Wherever a method is named below, the value is a machine-learned estimate of what it would give, not a calculation or measurement. Some random noise has been added.

When the palladium-vacancy pair (PdAl–VAl) in rhombohedral perovskite lanthanum aluminate is treated with surrogate DFT-HSE06, the Eb for neutral pair from neutral constituents (energy released on pairing) is 1.2 eV.
For a Ti–vacancy defect pair (Ti_Hf–V_O) in zircon-type hafnium silicate, surrogate DFT-HSE06 gives the binding energy (positive if they attract) (between neutral defects) as about 0.4 eV.
The value we adopt for the surrogate DFT-r2SCAN relaxed interfacial work of separation of the interface between Mo(110) and Nb2O5(111) containing oxygen at 5.0 atoms per nm² (remark: not checked against measurements) is 0.58 J/m^2.
In the case of an extra tantalum atom between lattice sites placed at the Ta0.9Nb0.1O2.5-on-Si(100) interface (remark: an idealized interface; a learned potential made the glass), the interface segregation energy (lowest-energy interface site minus semiconductor bulk site) from surrogate DFT-r2SCAN is 0.10 eV.
Turning to the Cl_O-Sb_O complex in Si2N2O (Cmc2_1, No. 36), the surrogate DFT-HSE06 binding energy (positive if they attract) (between neutral defects) amounts to 3.1 eV.
System: interstitial gold at an interface site in the Sn/Si(111) stack (remark: an idealized interface); functional: surrogate DFT-r2SCAN; dopant segregation energy: -3.02 eV.
The surrogate DFT-r2SCAN interface segregation energy (lowest-energy interface site minus semiconductor bulk site) for the gold interstitial at the interface of Si(110) with an overlayer of ScAg (relaxed from COD 1509537) (remark: an idealized interface) is -2.76 eV.
